{"formula": "Ba2Ca2As2O", "sg": "I4/mmm", "xc": "ML-r2SCAN+rVV10 and r2SCAN", "highest longitudinal-optic (LO) polar mode frequency [cm^-1]": 382}
{"formula": "monoclinic K4SnTePt2S8", "sg": "C2", "xc": "ML-r2SCAN and r2SCAN+rVV10", "highest longitudinal-optic (LO) polar mode frequency [cm^-1]": 378}
{"formula": "orthorhombic Li3PbCl5", "sg": "Pnma", "xc": "ML-r2SCAN+rVV10 and r2SCAN", "highest longitudinal-optic (LO) polar mode frequency [cm^-1]": 384}
{"formula": "rhombohedral Rb3SbS4", "sg": "R3c", "xc": "ML-r2SCAN and r2SCAN+rVV10", "highest longitudinal-optic (LO) polar mode frequency [cm^-1]": 375}
{"formula": "monoclinic AgBi3Se5", "sg": "C2/m", "xc": "ML-r²SCAN", "highest longitudinal-optic (LO) polar mode frequency [cm^-1]": 184}
{"formula": "monoclinic BaSbS2Cl", "sg": "C2/m", "xc": "ML-r2SCAN+rVV10 and PBEsol+U", "highest longitudinal-optic (LO) polar mode frequency [cm^-1]": 346}
{"formula": "trigonal BaTaSbO6", "sg": "P312", "xc": "ML-r²SCAN", "highest longitudinal-optic (LO) polar mode frequency [cm^-1]": 713}
{"formula": "monoclinic RbNaNbCu3TeSe4", "sg": "Cc", "xc": "ML-r²SCAN", "highest longitudinal-optic (LO) polar mode frequency [cm^-1]": 329}
{"formula": "Cs2PdSb2", "sg": "Cmcm", "xc": "ML-r2SCAN+rVV10 and r2SCAN", "highest longitudinal-optic (LO) polar mode frequency [cm^-1]": 213}
{"formula": "monoclinic Bi4Te5O", "sg": "Cm", "xc": "ML-r2SCAN+rVV10 and r2SCAN", "highest longitudinal-optic (LO) polar mode frequency [cm^-1]": 389}
{"formula": "tetragonal Ca2BaGe2O7", "sg": "P-421m", "xc": "ML-r²SCAN", "highest longitudinal-optic (LO) polar mode frequency [cm^-1]": 852}
{"formula": "rhombohedral BeSbCl5F2", "sg": "R3", "xc": "ML-r2SCAN and r2SCAN+rVV10", "highest longitudinal-optic (LO) polar mode frequency [cm^-1]": 906}
{"formula": "tetragonal Ca3CdS4", "sg": "P4/mmm", "xc": "ML-r2SCAN and r2SCAN+rVV10", "highest longitudinal-optic (LO) polar mode frequency [cm^-1]": 347}
{"formula": "orthorhombic U(AsO4)Cl", "sg": "Cmcm", "xc": "ML-r2SCAN+U and HSE06", "highest longitudinal-optic (LO) polar mode frequency [cm^-1]": 927}
{"formula": "orthorhombic Li2PO2Pa", "sg": "Cmc21", "xc": "ML-r²SCAN", "highest longitudinal-optic (LO) polar mode frequency [cm^-1]": 668}
{"formula": "monoclinic K5TaO5", "sg": "C2/c", "xc": "ML-r²SCAN", "highest longitudinal-optic (LO) polar mode frequency [cm^-1]": 746}